Rough figures, taken from calculations and perturbed at random

* β-gallium oxide, O–O defect pair (O_i–O_i): approximate HSE06 hybrid DFT trap level Et − Ev (0/2+) 1.49 eV
* rhombohedral lanthanum aluminate [R-3c], F–vacancy defect pair (FO–VLa): approximate HSE06 hybrid DFT trap level Et − Ev (0/1+) 0.08 eV
* monoclinic HfO2 [P21/c], Ti on Hf's site next to interstitial H: approximate HSE06 hybrid DFT trap level Et − Ev (2-/0) 4.17 eV
* AlN (aluminum nitride), Ca–O defect pair (CaAl–ON): approximate HSE06 hybrid DFT (remark: at or just beyond a band edge in HSE06) trap level Et − Ev (2-/0) 6.02 eV
* MgO (magnesium oxide), Li–Li defect pair (LiMg–LiMg): approximate HSE06 hybrid DFT trap level Et − Ev (1-/0) 0.44 eV
* monoclinic zirconia, Cl–Ga defect pair (ClO–GaZr): approximate HSE06 hybrid DFT (remark: the host may rearrange around Cl_O–Ga_Zr(+4)) trap level Et − Ev (0/4+) 0.43 eV
* ordered Hf0.5Zr0.5O2 [Pc], Al–vacancy defect pair (AlHf–VO), ordered alloy: approximate HSE06 hybrid DFT trap level Et − Ev (1+/2+) 0.93 eV
* β-silicon nitride, O–vacancy defect pair (ON–VN): approximate HSE06 hybrid DFT (remark: O_N–v_N(-2) has rearranged away from the named sites; the host may rearrange around O_N–v_N(-3)) trap level Et − Ev (3-/2-) 5.18 eV
* bixbyite scandium oxide, F–F defect pair (FO–FO): approximate HSE06 hybrid DFT trap level Et − Ev (0/2+) 5.19 eV
* molybdenite (molybdenum disulfide) [P6_3/mmc], Se–Ti defect pair (SeS–TiMo): approximate HSE06 hybrid DFT trap level Et − Ev (2-/1-) 0.69 eV
* wurtzite ZnO [P63mc], vacancy of Zn next to a vacancy of Zn: approximate HSE06 hybrid DFT (remark: the host may rearrange around v_Zn–v_Zn(-1)) trap level Et − Ev (3-/1-) 1.91 eV
* InP (indium phosphide), interstitial H (H_i): approximate HSE06 hybrid DFT trap level Et − Ev (1-/1+) 1.76 eV
* Si (silicon), substitutional S (SSi): approximate HSE06 hybrid DFT trap level Et − Ev (1+/2+) 0.19 eV
* 4H-SiC [P63mc], Ga on Si's site next to Sc on Si's site: approximate HSE06 hybrid DFT trap level Et − Ev (2-/1-) 1.62 eV
* cubic boron arsenide, Be–vacancy defect pair (BeB–VAs): approximate HSE06 hybrid DFT (remark: Be_B–v_As(-1) can rearrange into a lower defect; Be_B–v_As can rearrange into a lower defect) trap level Et − Ev (1-/0) 1.07 eV
* cubic diamond (carbon), Al–P defect pair (AlC–PC): approximate HSE06 hybrid DFT trap level Et − Ev (2-/0) 4.88 eV